Estimates, from a fitted model

Columns: ML-estimated energy gap [electronvolts]; ML-estimated Young's modulus [GPa]
Sr8Se5S3: 3.9, 77
Sm2Sc0.1Cr0.9CoO6: 1.3, 180
Fm-3m K0.98Cs0.02Cl: 8.4, 22.8
CdS0.9Se0.1: 2.3, 48.4
SrIn2GeSe6: 2.0, 44.8
Ga2CoSe4: 1.9, 62
Fddd Na2NbTlSe4: 2.0, 21.3
Rb3B6BrO10: 6.4, 82
PrSi3Bi3O12: 4.0, 122
Amm2 Ce4S3N4: 1.7, 142
Cu0.1Ag0.4GePb1.75S4: 1.7, 42.8
ZnAsS3: 2.4, 46.2
Cs2CoGe3Se8: 1.8, 27.5
Ge2.85V0.15Bi3O10.5: 3.5, 89
CsHoCdSe3: 2.5, 38.3
YbBiP2O8: 3.5, 125